formula & space group & system & functional & remark & result \\
\hline
amorphous silver-silicon-sulfur (23 at.% Ag, 34 at.% Si and 43 at.% S) & - & - & ML-r²SCAN+rVV10 & a learned potential made the glass & E_form -0.24 eV/atom \\
Cu2ZnSiSe2S2 & C2 & Li on Zn's site & ML-hybrid DFT (HSE06) & further charges may be stable & (1−/0) level relative to the valence band maximum 0.10 eV \\
amorphous Zn18.9P16.3Pb2.6O62.2 & - & - & ML-r²SCAN with HSE06's shift & a learned potential made the glass; this method failed a lab check & estimated Tauc gap 4.79 eV \\
amorphous Pb14.5Ti13.7Zr9.9O61.8 & - & - & ML-DFT (r2SCAN) & a learned potential made the glass & static dielectric constant ε0 24.2 \\
H-terminated diamond(111)–Sc2Sb interface & - & - & ML-r²SCAN with HSE06 band edges & this method failed a lab check & n-type Schottky barrier 4.63 eV \\
Ir3Ag/a-Al2O3 interface, interfacial oxygen 2 nm⁻² & - & - & ML-DFT (r2SCAN) & a learned potential made the glass; this method failed a lab check & Φm,eff 5.08 eV \\
monolayer PtSe2 on Ag(100) & - & - & ML-r²SCAN+rVV10 & - & unrelaxed W_sep 0.91 J/m² \\
(001)-oriented GdMnSi surface & P4/nmm & - & ML-RPBE & - & RPBE adsorption energy of O -1.65 eV \\
LaBi3Fe4O12 & Pm & - & ML-r²SCAN+U & - & bulk modulus B 146 GPa \\
Ba3Cu4P2 & P-3m1 & - & ML-DFT (r2SCAN) & - & room-temperature resistivity 52 uOhm cm \\
HNiB & Cmcm & vacancy-mediated B self-diffusion, path: the easiest & ML-r²SCAN on a learned potential's paths & - & barrier height for migration 0.93 eV \\
CaTcCl6 & C2/m & - & ML-r²SCAN+rVV10 & - & estimated band-gap energy 1.89 eV \\